{"compound": "amorphous Si₀.₇Y₀.₂₄Sc₀.₀₆O₁.₄₆₃N₀.₂₅₈", "method": "ML-HSE06 hybrid DFT", "remark": "a learned potential made the glass", "predicted band gap (tail states included) [eV]": 4.87}
{"compound": "Cs₂SnTe₃", "space_group": "P-1, no. 2", "system": "(1-11)-oriented surface", "method": "ML-r2SCAN meta-GGA", "surface energy γ [J m-2]": 0.11}
{"compound": "K dissolved in Ir at 900 K", "method": "ML-r2SCAN meta-GGA", "grain-boundary segregation free energy ΔG_seg [eV]": -2.07}
{"compound": "amorphous La₀.₅₅Al₀.₄₅O₀.₆₄₄N₀.₅₇₁", "method": "ML-r²SCAN with HSE06's shift", "remark": "a learned potential made the glass; this method failed a lab check", "predicted E_Tauc [eV]": 3.28}